Task: estimate the ML-DFT-r2SCAN result for Ca₂HfZrPt₄ (P2₁/m).
Answer: stiffness matrix element C12 87 GPa

Task: estimate the ML-r²SCAN+rVV10 and r²SCAN result for Ag₂MgSiSe₄ (I4̄).
Answer: stiffness matrix element C12 51 GPa

Task: estimate the ML-r²SCAN+rVV10 result for Ba7Al4Sb9 (Pmmn).
Answer: stiffness matrix element C12 22 GPa

Q: What does ML-r²SCAN+U give for SmMgNiMnO₆ (Pc)?
A: The stiffness matrix element C12 is 128 GPa.

Q: What does ML-DFT-r2SCAN give for La4GaO7 (C2/m)?
A: The stiffness matrix element C12 is 87 GPa.

Task: estimate the ML-DFT-r2SCAN result for YCo₂P (Fm3̄m).
Answer: stiffness matrix element C12 107 GPa

Task: estimate the ML-DFT-r2SCAN result for Sb₂Te (P3̄m1).
Answer: stiffness matrix element C12 26 GPa

Q: What does ML-DFT-r2SCAN give for Er2Re21IrRuRh49 (Cmcm)?
A: The stiffness matrix element C12 is 204 GPa.

Q: What does ML-r²SCAN+rVV10 give for Cs₃Rb₆Be₂HgCl₁₅ (P1̄)?
A: The stiffness matrix element C12 is 10 GPa.

Q: What does ML-DFT-r2SCAN give for Sc₄MnIn₃ (P4/mmm)?
A: The stiffness matrix element C12 is 55 GPa.

Q: What does ML-DFT-r2SCAN give for WRhAl₂ (Fm3̄m)?
A: The stiffness matrix element C12 is 175 GPa.

Q: What does ML-r²SCAN+rVV10 give for K₂NaAlN₂ (Ibam)?
A: The stiffness matrix element C12 is 27 GPa.

Q: What does ML-r²SCAN+U give for SrMgMnO3 (Imm2)?
A: The stiffness matrix element C12 is 71 GPa.

Task: estimate the ML-DFT-r2SCAN result for La₃Au₂In (C2/m).
Answer: stiffness matrix element C12 47 GPa

Task: estimate the ML-DFT-r2SCAN result for Cs₂Se₂O₈ (P2₁/c).
Answer: stiffness matrix element C12 13 GPa

Q: What does ML-DFT-r2SCAN give for Sr₂Pd₇Ge (P4mm)?
A: The stiffness matrix element C12 is 80 GPa.